Estimated by a model fitted to DFT

## film of Ru (0001) on orthorhombic perovskite-type LaInO3 (010)
ML-estimated r²SCAN+rVV10 results
remark: this method failed a lab check: a work of adhesion's change between two substrates
reversible work per unit area to separate the interface into two free surfaces: 2.35 J/m²

## α-V3S (110) on an orthorhombic Mo2C (010) substrate
ML-estimated r²SCAN+rVV10 results
work per unit area to separate the interface into two free surfaces: 4.06 J/m²

## monoclinic TaAs2 (20-1) on an α-V2C (010) substrate
ML-estimated r²SCAN+rVV10 results
work per unit area to separate the interface into two free surfaces: 3.17 J/m²

## CsCl-type HoHg (110) on a tetragonal BaMoO4 (101) substrate
ML-estimated r²SCAN+rVV10 results
remark: this method failed a lab check: work of separation
work per unit area to separate the interface into two free surfaces: 1.37 J/m²

## hexagonal Hf (10-10) on a tetragonal YSi2 (001) substrate
ML-estimated r²SCAN+rVV10 results
work per unit area to separate the interface into two free surfaces: 3.28 J/m²

## film of NiAl (110) on rock salt-type BaO (110)
ML-estimated r²SCAN+rVV10 results
remark: this method failed a lab check: a work of adhesion's change between two substrates
reversible work per unit area to separate the interface into two free surfaces: 1.32 J/m²

## cubic Nb3Ge (111) on a fcc Cu (111) substrate
ML-estimated r²SCAN+rVV10 results
work per unit area to separate the interface into two free surfaces: 3.25 J/m²

## cubic ScF3 (110) on a tetragonal InGaSb2 (100) [zincblende (110)] substrate
ML-estimated r²SCAN+rVV10 results
work per unit area to separate the interface into two free surfaces: 0.47 J/m²